Estimates for ideal, clean interfaces

Task: estimate the ML-r2SCAN+rVV10 result for La(001) on TiSi2(010) (C49 structure) (remark: this method has passed no lab check, and failed one on pairs that react).
Answer: work of separation 2.64 J/m²

Q: What does ML-r2SCAN+rVV10 give for Fd3̄m Fe₃O₄(110) on top of Fd3̄m Ge(110) (remark: this method failed a lab check: work of separation)?
A: The work of separation is 1.75 J/m².

Task: estimate the ML-r2SCAN+rVV10 result for P3̄m1 Co₂AlSi₂(0001) on top of C2/c LaNbO₄(110) (remark: this method failed a lab check: work of separation).
Answer: work of separation 0.93 J/m²

Task: estimate the ML-r2SCAN+rVV10 result for P6₄22 TaSi₂(0001) on top of P4/mmm TiAlN₂(001) [rock salt (100)].
Answer: work of separation 2.94 J/m²